* NdPt2 (100) on a Cs2PtCl6 (100) substrate: ML-r2SCAN+rVV10 (remark: this method failed a lab check) interface separation energy 0.74 J/m²
* orthorhombic La<sub>2</sub>Bi<sub>3</sub>Sb<sub>5</sub>O<sub>15</sub> (space group Pnnm, No. 58), point defect N<sub>O</sub>: ML-r2SCAN+rVV10 with HSE06 band edges (remark: further charges may be stable) (0/−) CTL above the VBM 0.87 eV
* rhombohedral PrNdTe<sub>2</sub> (space group R3m, No. 160): ML-r2SCAN+rVV10 shear modulus G 31.3 GPa
* KTaO<sub>3</sub>/PbGeO<sub>3</sub> heterojunction, strained to LSAT (001): an ML model of a dielectric-dependent hybrid with spin–orbit coupling (remark: this method failed a lab check) band offset VBM(first layer) − VBM(second layer) -1.09 eV
* tetragonal BaCo<sub>2</sub>P<sub>2</sub> (space group I4/mmm, No. 139): ML-DFT (PBEsol) shear modulus G 54 GPa
* PbSnO<sub>3</sub>/BaSn<sub>x</sub>Ti<sub>1−x</sub>O<sub>3</sub> (x = 0.25) heterojunction, strained to NdScO<sub>3</sub> (001): an ML model of a dielectric-dependent hybrid with spin–orbit coupling (remark: this method failed a lab check) band offset CBM(second layer) − CBM(first layer) -0.16 eV
* cubic CuAu<sub>3</sub>(111) deposited on trigonal Mg<sub>4</sub>Ta<sub>2</sub>O<sub>9</sub>(0001): ML-r2SCAN+rVV10 with HSE06 band edges (remark: this method failed a lab check) n-SBH 3.58 eV
* monolayer WSe2 on In(001): ML-r2SCAN+rVV10 W<sub>ad</sub> (unrelaxed) 0.37 J/m²
* monoclinic gallium niobate (space group C2/m, No. 12), point defect Ag<sub>i</sub>, under the most favorable growth conditions for the defect: ML-r2SCAN with HSE06 band edges (remark: further charges may be stable) energy of defect formation with the Fermi level at the gap centre 1.64 eV
* a-La<sub>0.58</sub>Te<sub>0.34</sub>Ti<sub>0.08</sub>O<sub>x</sub>: ML-r2SCAN meta-GGA (remark: a learned potential made the glass) static dielectric constant 19.7
* a-ZrSiO<sub>x</sub> (Zr:Si = 68:32): ML-r2SCAN meta-GGA (remark: a learned potential made the glass) static dielectric constant 15.3
* amorphous Si39Al38Mg13Ta10 oxide: an ML model of a learned potential volumetric mass density 3.17 g/cm^3
* tetragonal Ag<sub>2</sub>BaSnS<sub>4</sub> (space group I-42m, No. 121): ML-r2SCAN+rVV10 shear modulus G 17.5 GPa
* triclinic C<sub>16</sub>H<sub>15</sub>As<sub>3</sub>O<sub>3</sub>S (space group P-1, No. 2): ML-r2SCAN+rVV10 m<sub>h</sub> 8.2 m_0
* Pb<sub>3</sub>Sn gate on a-HfO<sub>2</sub>: ML-r2SCAN meta-GGA (remark: a learned potential made the glass; this method failed a lab check) effective gate work function φ<sub>m</sub>,eff 4.17 eV
* Pd (space group Fm-3m), dilute Te solute: ML-r2SCAN meta-GGA heat of solution with respect to the pure elemental solute -0.84 eV
* trigonal Fe<sub>4</sub>Ta<sub>2</sub>O<sub>9</sub> (space group P-3c1, No. 165): ML-r2SCAN+U (remark: without LO-TO splitting) highest phonon wavenumber at q = 0 (without LO–TO splitting) 770 cm⁻¹
* largely disordered Lu<sub>3</sub>Re gate on a-ZrO<sub>2</sub>: ML-r2SCAN meta-GGA (remark: a learned potential made the glass; this method failed a lab check) effective gate work function φ<sub>m</sub>,eff 3.49 eV
* tetragonal ordered InSb<sub>0.5</sub>As<sub>0.5</sub> (space group P-4m2, No. 115), In vacancy migration, ion charge: 3, path: the easiest: ML-r2SCAN+rVV10 on a learned potential's paths migration energy ΔE<sub>m</sub> 1.31 eV
* Cu<sub>2</sub>Sb on top of Si(110), with Li segregation: ML-r2SCAN with HSE06 band edges (remark: this method failed a lab check) n-SBH 0.48 eV
* tetragonal Ca<sub>4</sub>Al<sub>2</sub>TaNbO<sub>12</sub> (space group P4/mmm, No. 123): ML-HSE06 hybrid DFT predicted energy band gap 4.05 eV
* ZrN(100)/GaTe monolayer junction: ML-r2SCAN+rVV10 with HSE06 band edges (remark: this method failed a lab check) n-SBH 0.30 eV
* Be5SeS4 (space group I-4m2): ML-HSE06 hybrid DFT electronic contribution to the dielectric constant 5.02
* orthorhombic Pb<sub>4</sub>O<sub>3</sub>I<sub>2</sub> (space group Pbam, No. 55), one lead and one iodine atom with their lattice sites swapped, charge: 0: ML-r2SCAN meta-GGA close anti-site pair energy 3.06 eV